## non-crystalline Ge22Sb25Te53 (at.%)
ML-r²SCAN+rVV10 results
remark: a learned potential made the glass
formation energy E_f: 0.05 eV per atom

## non-crystalline Sb28Te43Se10S19 (at.%)
ML-r²SCAN+rVV10 results
remark: a learned potential made the glass
formation energy E_f: -0.05 eV per atom

## a-Fe65Hf25Co10 (at.%)
ML-r²SCAN results
remark: a learned potential made the glass
formation energy E_f: -0.01 eV per atom

## non-crystalline B65H35 (density 1.827 g/cm³)
ML-r²SCAN+rVV10 results
remark: a learned potential made the glass
formation energy E_f: 0.08 eV per atom

## non-crystalline (Sc2O3)0.525(TiO2)0.333(Ta2O5)0.142
ML-r²SCAN+rVV10 results
remark: a learned potential made the glass
formation energy E_f: -3.56 eV per atom

## non-crystalline (SiO2)0.46(HfO2)0.4(ZrO2)0.14
ML-r²SCAN+rVV10 results
remark: a learned potential made the glass
formation energy E_f: -3.32 eV per atom

## non-crystalline (SnO2)0.652(Na2O)0.124(WO3)0.225
ML-r²SCAN+rVV10 results
remark: a learned potential made the glass
formation energy E_f: -1.92 eV per atom

## non-crystalline (In2O3)0.54(SiO2)0.413(Al2O3)0.048
ML-r²SCAN+rVV10 results
remark: a learned potential made the glass
formation energy E_f: -2.20 eV per atom

## a-Co66Ta20B14 (at.%)
ML-r²SCAN results
remark: a learned potential made the glass
formation energy E_f: -0.01 eV per atom

## non-crystalline Si0.53Al0.26Ca0.21O0.342N0.879
ML-r²SCAN+rVV10 results
remark: a learned potential made the glass
formation energy E_f: -1.77 eV per atom

## non-crystalline (Ta2O5)0.724(TiO2)0.276
ML-r²SCAN+rVV10 results
remark: a learned potential made the glass
formation energy E_f: -3.07 eV per atom

## non-crystalline (SnO2)0.61(ZnO)0.21(GeO2)0.18
ML-r²SCAN+rVV10 results
remark: a learned potential made the glass
formation energy E_f: -1.71 eV per atom

## non-crystalline Sn15In13Te72 (at.%)
ML-r²SCAN+rVV10 results
remark: a learned potential made the glass
formation energy E_f: -0.10 eV per atom

## amorphous Sr39Si31La30 oxide
ML-r²SCAN+rVV10 results
remark: a learned potential made the glass
formation energy E_f: -3.39 eV per atom

## a-Fe87Si6P7 (at.%)
ML-r²SCAN results
remark: a learned potential made the glass
formation energy E_f: -0.01 eV per atom

## non-crystalline (SiO2)0.722(ZrO2)0.247(B2O3)0.031
ML-r²SCAN+rVV10 results
remark: a learned potential made the glass
formation energy E_f: -3.08 eV per atom

## amorphous Si75Al19Y6 oxynitride with 20% N
ML-r²SCAN+rVV10 results
remark: a learned potential made the glass
formation energy E_f: -2.61 eV per atom

## non-crystalline (SiO2)0.554(SrO)0.359(Li2O)0.087
ML-r²SCAN+rVV10 results
remark: a learned potential made the glass
formation energy E_f: -3.09 eV per atom

## non-crystalline In3Te81Se16 (at.%)
ML-r²SCAN+rVV10 results
remark: a learned potential made the glass
formation energy E_f: 0.08 eV per atom

## non-crystalline (In2O3)0.53(La2O3)0.209(SnO2)0.261
ML-r²SCAN+rVV10 results
remark: a learned potential made the glass
formation energy E_f: -2.24 eV per atom

## non-crystalline (GeO2)0.825(MgO)0.072(ZnO)0.072(In2O3)0.031
ML-r²SCAN+rVV10 results
remark: a learned potential made the glass
formation energy E_f: -1.77 eV per atom

## amorphous B89Cr11
ML-r²SCAN results
remark: a learned potential made the glass
formation energy E_f: 0.04 eV per atom

## non-crystalline (ZnO)0.837(Y2O3)0.163
ML-r²SCAN+rVV10 results
remark: a learned potential made the glass
formation energy E_f: -2.25 eV per atom

## non-crystalline (ZnO)0.587(In2O3)0.144(Ga2O3)0.106(SnO2)0.163
ML-r²SCAN+rVV10 results
remark: a learned potential made the glass
formation energy E_f: -1.72 eV per atom